Learned estimates of DFT results for possibly hypothetical materials

Task: estimate the ML-r2SCAN+rVV10 result for copper silver bismuth telluride (Cu2Ag6Bi3Te12) (Im-3m).
Answer: shear modulus of elasticity 19.5 GPa

Task: estimate the ML-r2SCAN+U+rVV10 result for ordered CrBr1.5Cl1.5 (C2).
Answer: shear modulus of elasticity 12.9 GPa

Q: What does ML-DFT-r2SCAN give for La9Mn6Fe8Si7Ge3 (C2/m)?
A: The shear modulus of elasticity is 44.0 GPa.

Task: estimate the ML-DFT-r2SCAN result for CaHg7Zn8S16 (P1).
Answer: shear modulus of elasticity 20.4 GPa

Task: estimate the ML-DFT-r2SCAN result for Sr2RuNbO6 (P21/m).
Answer: shear modulus of elasticity 80 GPa

Q: What does ML-DFT-r2SCAN give for titanium technetium carbide (Ti2TcC2) (Cmcm)?
A: The shear modulus of elasticity is 146 GPa.

Q: What does ML-r2SCAN+rVV10 give for RbNiPS4 (I4/mcm)?
A: The shear modulus of elasticity is 7.7 GPa.

Q: What does ML-DFT-r2SCAN give for FeAu2Be intermetallic (P4/mmm)?
A: The shear modulus of elasticity is 46.6 GPa.

Task: estimate the ML-DFT-r2SCAN result for MgSi2B2 (P-3m1).
Answer: shear modulus of elasticity 76 GPa

Task: estimate the ML-r2SCAN+rVV10 result for C9H12N8 (P-1).
Answer: shear modulus of elasticity 6.9 GPa

Q: What does ML-DFT-r2SCAN give for Li2(NH3)Te (P3m1)?
A: The shear modulus of elasticity is 8.8 GPa.

Task: estimate the ML-DFT-r2SCAN result for Ag6ScF12 (R-3).
Answer: shear modulus of elasticity 11.7 GPa

Task: estimate the ML-DFT-r2SCAN result for lutetium manganese phosphide (LuMn4P2) (P42/mnm).
Answer: shear modulus of elasticity 72 GPa

Task: estimate the ML-r2SCAN+rVV10 result for Nb3WC4 (R-3m).
Answer: shear modulus of elasticity 219 GPa

Task: estimate the ML-DFT-r2SCAN result for titanium manganese palladium antimonide (Ti3Mn2Pd5Sb5) (Imm2).
Answer: shear modulus of elasticity 37.9 GPa

Q: What does ML-DFT-r2SCAN give for Mn12Ga17 intermetallic (I-43m)?
A: The shear modulus of elasticity is 46.6 GPa.